Estimated by a model fitted to DFT

ML-predicted r2SCAN predicts that interstitial N diffusion in zinc-blende boron arsenide (3+ charge state) has a migration barrier of 1.69 eV.
ML-predicted r2SCAN predicts that interstitial K diffusion in fluorite-type calcium fluoride (1+ charge state) has a migration barrier of 1.84 eV.
estimated r2SCAN gives interstitial Se diffusion in zinc-blende ZnS (4+ charge state) a migration barrier of 1.79 eV.
ML-predicted r2SCAN predicts that interstitial Lu diffusion in monoclinic zirconia (3+ charge state) has a migration barrier of 2.11 eV.